These calculated values have been blurred a little, so none is exact

bixbyite indium(III) oxide, H_i-H_i
functional: approximate HSE06
binding energy Eb (H_i^• + H_i^• ⇌ (H_i-H_i)^••, > 0 is attractive): -0.41 eV

diamond cubic Si in Fd-3m, As on Si's site next to interstitial C
functional: approximate HSE06
(0/−) charge transition level below the CBM: 0.62 eV

zinc-blende Si0.5Ge0.5, V_Ge-B_Ge, an ordered alloy
functional: approximate HSE06
remark: B_Ge–v_Ge(+1) can rearrange into a lower defect; B_Ge–v_Ge(0) can rearrange into a lower defect; at or just beyond a band edge in HSE06
(+/0) charge transition level below the CBM: 1.29 eV

m-zirconium dioxide, Si_Zr-Si_Zr
functional: approximate HSE06
binding energy Eb (neutral defects, > 0 is attractive): 0.94 eV

alpha-quartz silicon dioxide, Mg_Si-Ge_Si
functional: approximate HSE06
remark: the host may rearrange around Ge_Si–Mg_Si(+2); the host may rearrange around Ge_Si–Mg_Si(+1)
(2+/+) charge transition level above the VBM: -0.14 eV

IGZO in P2/m, V_In-Al_Ga, an ordered alloy
functional: approximate HSE06
remark: Al_Ga–v_In(-2) can rearrange into a lower defect; Al_Ga–v_In can rearrange into a lower defect
binding energy Eb (Al_Ga^× + V_In′′ ⇌ (Al_Ga-V_In)′′, > 0 is attractive): 0.13 eV

hafnium orthosilicate in I4_1/amd, Y_Hf-P_Si
functional: approximate HSE06
binding energy Eb (P_Si^• + Y_Hf^× ⇌ (P_Si-Y_Hf)^•, > 0 is attractive): 0.38 eV

cubic gallium antimonide, Te_Sb-Be_Ga
functional: approximate HSE06
binding energy Eb (Be_Ga′ + Te_Sb^• ⇌ (Be_Ga-Te_Sb)^×, > 0 is attractive): 0.2 eV